Machine-learning estimates, not calculations

3C-SiC, substitutional Be on the Si site adjacent to a Mn interstitial; estimated HSE06; binding energy (positive if they attract) (Be_Si(-1) + Mn_i(+1) → Be_Si–Mn_i(0)) 3.17 eV
HfO<sub>2</sub> (hafnium oxide) (Pca2<sub>1</sub>, orthorhombic), substitutional Nb on the Hf site adjacent to substitutional Y on the Hf site; surrogate HSE06; binding energy (positive if they attract) (between neutral defects) 3.51 eV
sapphire (Al<sub>2</sub>O<sub>3</sub>), substitutional W on the Al site adjacent to a missing Al atom; estimated HSE06; binding energy (positive if they attract) (W_Al(+3) + v_Al(-2) → W_Al–v_Al(+1)) 3.26 eV